Estimated by a model fitted to DFT

rhombohedral LaAlO3 (space group R-3c), As on O's site next to Fe on Al's site | ML-estimated hybrid DFT (HSE06) (remark: shallow levels aren't counted) | E(+3/+5) - E_VBM 1.12 eV
4H-SiC, interstitial Na atom complexed with a Pd-on-C substitution | ML-estimated hybrid DFT (HSE06) (remark: shallow levels aren't counted) | E(0/+1) - E_VBM 1.52 eV
anatase TiO2, Mn-on-Ti substitution complexed with a Ga-on-Ti substitution | ML-hybrid DFT (HSE06) (remark: shallow levels aren't counted) | E(-2/-1) - E_VBM 2.45 eV
β-Si3N4 (space group P63/m), Ag on Si's site next to Hf on Si's site | ML-estimated hybrid DFT (HSE06) | association energy (Ag_Si⁰ + Hf_Si⁰ → (Ag_Si–Hf_Si)⁰, positive = bound) 0.36 eV
InGaZnO4 (space group P2/m, #10), Br-on-O substitution complexed with a Ba-on-In substitution, ordered mixed crystal | ML-estimated hybrid DFT (HSE06) | association energy (neutral pair from neutral constituents, positive = bound) 2.85 eV
monoclinic ZrO2, Te-on-O substitution complexed with a La-on-Zr substitution | ML-predicted hybrid DFT (HSE06) (remark: shallow levels aren't counted) | E_CBM - E(+1/+3) 3.86 eV
rutile GeO2 (space group P42/mnm, #136), Ge-vacancy-assisted migration of Ge-site Fe, q=-5 | ML-DFT (r2SCAN) | migration barrier 2.5 eV
monoclinic HfO2 (space group P21/c, #14), O self-interstitial complexed with a Lu-on-Hf substitution | ML-predicted hybrid DFT (HSE06) (remark: shallow levels aren't counted) | E_CBM - E(0/+1) 4.5 eV
alpha-quartz SiO2, Se-on-O substitution complexed with a C-on-O substitution | ML-predicted hybrid DFT (HSE06) (remark: shallow levels aren't counted) | E(+2/+3) - E_VBM 0.11 eV
ZnO, interstitial F atom complexed with an Al-on-Zn substitution | ML-hybrid DFT (HSE06) (remark: shallow levels aren't counted) | E(0/+1) - E_VBM 0.07 eV
GaP, P-vacancy-assisted migration of P-site F, q=+3 | estimated DFT (r2SCAN) | migration barrier 2.37 eV
MgO (space group Fm-3m), Se on O's site next to interstitial Li | surrogate hybrid DFT (HSE06) | association energy (p-type limit, EF = Ev, positive = bound) -0.74 eV
GaN (space group P63mc), Zr migration by the vacancy mechanism, wurtzite, on Ga's site, paired with a vacancy of Ga, charge -2 | ML-estimated DFT (r2SCAN) | migration barrier 2.39 eV
GaAs, interstitial F atom complexed with a Na-on-Ga substitution | ML-hybrid DFT (HSE06) (remark: shallow levels aren't counted) | E(-1/0) - E_VBM 0.18 eV
C (space group Fd-3m, #227), interstitial Cl atom complexed with O on a lattice site | ML-predicted hybrid DFT (HSE06) | association energy (O_C⁰ + Cl_i⁺¹ → (O_C–Cl_i)⁺¹, positive = bound) 3.76 eV
theta-Al2O3 (space group C2/m, #12), interstitial C atom complexed with an As-on-O substitution | ML-estimated hybrid DFT (HSE06) (remark: shallow levels aren't counted) | E(0/+1) - E_VBM 3.41 eV
β-Ga2O3 (space group C2/m), Na on Ga's site next to interstitial Ga | ML-hybrid DFT (HSE06) (remark: shallow levels aren't counted) | E(+1/+2) - E_VBM 0.63 eV
Si, interstitial Mn atom complexed with an interstitial Be atom | surrogate hybrid DFT (HSE06) | association energy (Be_i⁺¹ + Mn_i⁺¹ → (Be_i–Mn_i)⁺², positive = bound) 0.83 eV
AlN, W-on-Al substitution complexed with a Ti-on-Al substitution | ML-hybrid DFT (HSE06) | association energy (neutral pair from neutral constituents, positive = bound) 0.62 eV